Estimates, from a fitted model

For each compound: ML-estimated bandgap [electronvolts]; ML-estimated Debye temperature [K]; ML-estimated volume per atom [Å³]; ML-estimated low-frequency dielectric constant
FO₂PbSb | 2.99 214 16.87 27.1
Rb5Na6(BO2)11 | 5.63 351 13.13 6.3
Pb0.47Sr0.53SnF4 [P4/nmm] | 4.37 226 16.29 24.9
Sr7Ir6O19 | 0.33 338 12.64 18.9
CaNaRhS3 | 1.51 307 19.84 12.0
EuLi₂S₄Si | 2.68 323 20.2 9.9
InAgW1.3Te0.7O8 | 3.01 314 12.88 16.9
Fe₀.₉₇Sb₁.₀₃O₄ | 2.54 575 10.97 15.9
Cd₂S₆TeZn₅ | 2.62 273 22.2 9.1
BrO₇Ru₅ | 0.57 413 11.64 14.6
GaFe₀.₂₅Co₀.₇₅O₃ | 2.00 571 9.70 15.0
Sr₂Ni₀.₉₆Mg₀.₀₄WO₆ | 3.19 422 12.20 17.1
GeNaSbSe₄ | 1.72 169 27.6 19.7
In0.94Si0.06P | 1.46 304 24.9 13.0
LaNaO₃ | 4.13 361 14.38 16.9
CsCuI3 | 1.45 107 39.7 8.6
Nb0.5Hf0.2N0.5O1.8 | 2.76 376 13.72 30.6
F₁₂H₂ORh₃ | 1.82 253 12.22 5.5
Ga1.44Sb0.56Te0.006 | 0.63 229 23.0 32.3
AlP₂S₆Tl | 2.92 192 23.7 11.3
C₂F₂MnS₂ [C2/m, No. 12] | 3.03 232 17.26 6.5
Ho₃Mg₀.₅Si₀.₉₉Ge₀.₀₁S₇ | 2.70 307 20.5 15.0
K₂PdBr₂.₁I₁.₉ | 1.45 130 37.5 5.6
Cs₄Se₄Sn | 2.45 118 41.3 7.4
AgGaS | 1.67 236 19.81 13.4
K3MoBrO4 | 4.41 228 21.4 6.1
MgP₂Sn | 1.92 346 24.7 10.8
AuS₂Tl₃ | 1.32 105 26.5 25.5
O₆SSb₂ | 4.43 245 14.81 15.9
Zn₀.₅Mg₀.₅I₂ | 4.48 135 37.5 6.3
CsSn0.79Ge0.21Br3 | 1.89 135 38.1 24.2
Ca₄O₇Zn₂ | 4.35 502 12.86 13.4